Estimated by a model fitted to DFT

cubic PbS (111) deposited on cubic GaAs (111)B by estimated r²SCAN+rVV10 → interface separation energy 1.19 J m⁻²
Al(001) on OsO2(101) (rutile structure) by estimated r²SCAN+rVV10 (remark: this method has passed no lab check, and failed one on pairs that react) → work of interfacial separation per unit area 3.6 J m⁻²
anti-ThCr2Si2-type Gd₂BiO₂ (101) deposited on hexagonal Ta₂AlC (0001) by estimated r²SCAN+rVV10 → interface separation energy 2.63 J m⁻²
cubic CdS (100) deposited on cubic CdSe (100) by estimated r²SCAN+rVV10 → interface separation energy 0.93 J m⁻²
rhombohedral Bi₄Te₃ (101̄4) deposited on B3 AlSb (111)A by estimated r²SCAN+rVV10 → interface separation energy 1.05 J m⁻²
bct In (101) deposited on orthorhombic CoB (210) by estimated r²SCAN+rVV10 → interface separation energy 2.03 J m⁻²
CaCu5-type ThIr₅ (101̄0) deposited on fcc Cu (110) by estimated r²SCAN+rVV10 → interface separation energy 3.6 J m⁻²
orthorhombic HfSi₂ (010) deposited on tetragonal ZrSiSe (001) by estimated r²SCAN+rVV10 → interface separation energy 2.05 J m⁻²
orthorhombic RuB₂ (110) deposited on tetragonal TaMoN (001) by estimated r²SCAN+rVV10 → interface separation energy 2.07 J m⁻²
D019 Ti₃Al (0001) deposited on hexagonal Cd (0001) by estimated r²SCAN+rVV10 → interface separation energy 2.55 J m⁻²
Cmcm ScGe(001) on P-6m2 ZrTe(10-10) by estimated r²SCAN+rVV10 → interface separation energy 0.88 J m⁻²
cubic TmMg (110) deposited on cubic Laves phase PrMg₂ (110) by estimated r²SCAN+rVV10 → interface separation energy 1.87 J m⁻²
HfO₂ (001) (baddeleyite type) covered by Pt₃Sn (111) by estimated r²SCAN+rVV10 (remark: this method failed a lab check: a work of adhesion's change between two substrates) → work of interfacial separation per unit area 1.11 J m⁻²
W(110) on NiGe(111) (MnP structure) by estimated r²SCAN+rVV10 (remark: this method has passed no lab check, and failed one on pairs that react) → work of interfacial separation per unit area 4.18 J m⁻²
hexagonal BeO (112̄0) deposited on rhombohedral ScAlCO (011̄2) by estimated r²SCAN+rVV10 → interface separation energy 1.23 J m⁻²
hexagonal AuSn (0001) deposited on Mn5Si3-type Ti₅Si₃ (0001) by estimated r²SCAN+rVV10 → interface separation energy 3.41 J m⁻²
cubic Mo₃Si (100) deposited on tetragonal TiAl (101) by estimated r²SCAN+rVV10 → interface separation energy 4.09 J m⁻²
tetragonal TiAl (110) deposited on monoclinic CoGe (001) by estimated r²SCAN+rVV10 → interface separation energy 4.35 J m⁻²
hexagonal NbN (101̄0) deposited on monoclinic Ni₃Sn₄ (100) by estimated r²SCAN+rVV10 → interface separation energy 2 J m⁻²
tetragonal Pt₂Si (100) deposited on cubic ThN (111) by estimated r²SCAN+rVV10 → interface separation energy 3.8 J m⁻²
hexagonal Ru₂B₃ (101̄2) deposited on B2 TbZn (110) by estimated r²SCAN+rVV10 → interface separation energy 3.65 J m⁻²
B-type pentoxide-structured Nb₂O₅ (100) covered by Ce (111) by estimated r²SCAN+rVV10 (remark: this method failed a lab check: a work of adhesion's change between two substrates) → work of interfacial separation per unit area 2.74 J m⁻²
rhombohedral Te₄O₉ (0001) deposited on trigonal SnS₂ (0001) by estimated r²SCAN+rVV10 → interface separation energy 0.22 J m⁻²
P42/mnm RuO2(101) on Pm-3m TmIn3(100) by estimated r²SCAN+rVV10 → interface separation energy 3.03 J m⁻²
hexagonal NbAu₂ (112̄0) deposited on cubic BaNbO₃ (100) by estimated r²SCAN+rVV10 → interface separation energy 2.13 J m⁻²
I41/amd Sn(101) on Pm-3m PrMg(110) by estimated r²SCAN+rVV10 → interface separation energy 1.92 J m⁻²
face-centered cubic Al (111) deposited on orthorhombic RuB₂ (100) by estimated r²SCAN+rVV10 → interface separation energy 2.96 J m⁻²
P63/mmc Mg(0001) on I4/mmm ZrAl3(101) by estimated r²SCAN+rVV10 → interface separation energy 1.79 J m⁻²
tetragonal Co₂B (101) deposited on FeB-type ZrGe (001) by estimated r²SCAN+rVV10 → interface separation energy 3.09 J m⁻²
TiSi₂ (010) (C49 type) covered by Ag (111) by estimated r²SCAN+rVV10 (remark: this method has passed no lab check, and failed one on pairs that react) → work of interfacial separation per unit area 2.35 J m⁻²
body-centered cubic Na (100) deposited on tetragonal Ca₄As₂O (101) by estimated r²SCAN+rVV10 (remark: this method failed a lab check: work of separation) → interface separation energy 0.64 J m⁻²
trigonal Te (101̄0) deposited on orthorhombic Al₄CO₄ (010) by estimated r²SCAN+rVV10 → interface separation energy 0.37 J m⁻²